Rough figures, taken from calculations and perturbed at random

- o-hafnia (space group #29), magnesium-on-hafnium substitution complexed with a zirconium-on-hafnium substitution (Mg_Hf–Zr_Hf): approximate HSE06 (remark: the host may rearrange around Mg_Hf(0)) binding energy for Mg_Hf× + Zr_Hf× ⇌ (Mg_Hf-Zr_Hf)× (isolated defects minus complex) 0.42 eV
- InGaZnO4 (IGZO) (space group #10), silicon-on-gallium substitution complexed with the zinc vacancy (Si_Ga–V_Zn), modeled as an ordered alloy: approximate HSE06 (remark: the host may rearrange around v_Zn(0)) binding energy for neutral pair from neutral constituents (isolated defects minus complex) 2.64 eV
- wurtzite gallium nitride (space group #186), carbon-on-nitrogen substitution complexed with a cadmium-on-gallium substitution (C_N–Cd_Ga): approximate HSE06 (remark: C_N–Cd_Ga(+4) may not be converged; the host may rearrange around C_N(+3)) binding energy for p-type limit, EF = Ev (isolated defects minus complex) 4.48 eV
- wurtzite aluminum nitride, zinc-on-aluminum substitution complexed with the nitrogen vacancy (Zn_Al–V_N): approximate HSE06 (1+/0) donor level above the valence band 1.3 eV
- alpha-Al2O3 (space group R-3c), N on O's site next to a vacancy of Al: approximate HSE06 (remark: N_O–v_Al can rearrange into a lower defect) (0/1-) acceptor level above the valence band 2.33 eV
- HfZrO4 (space group Pc), La on Hf's site next to Mg on Hf's site, an ordered alloy: approximate HSE06 (remark: the host may rearrange around Mg_Hf(0)) binding energy for La_Hf′ + Mg_Hf× ⇌ (La_Hf-Mg_Hf)′ (isolated defects minus complex) 0.86 eV
- 4H-silicon carbide (space group #186), germanium-on-silicon substitution complexed with oxygen in an interstitial position (Ge_Si–O_i): approximate HSE06 binding energy for Ge_Si× + O_i• ⇌ (Ge_Si-O_i)• (isolated defects minus complex) -0.07 eV
- HfSiO4 (space group I41/amd), La on Hf's site next to P on Si's site: approximate HSE06 binding energy for La_Hf′ + P_Si′ ⇌ (La_Hf-P_Si)′′ (isolated defects minus complex) 0.01 eV
- β-Ga2O3 (space group C2/m), Be on Ga's site next to Cl on O's site: approximate HSE06 (1+/0) donor level above the valence band 0.41 eV
- α-quartz silica, arsenic-on-silicon substitution complexed with the oxygen self-interstitial (As_Si–O_i): approximate HSE06 (0/1-) acceptor level above the valence band 3.17 eV
- beta-silicon nitride, aluminum-on-silicon substitution complexed with a carbon-on-nitrogen substitution (Al_Si–C_N): approximate HSE06 (0/1-) acceptor level above the valence band 1.82 eV
- rutile tin dioxide (space group #136), fluorine-on-oxygen substitution complexed with the tin vacancy (F_O–V_Sn): approximate HSE06 (remark: the host may rearrange around F_O–v_Sn(0); F_O–v_Sn can rearrange into a lower defect; v_Sn(0) can rearrange into a lower defect; the host may rearrange around v_Sn(0); v_Sn can rearrange into a lower defect) binding energy for neutral pair from neutral constituents (isolated defects minus complex) 2.64 eV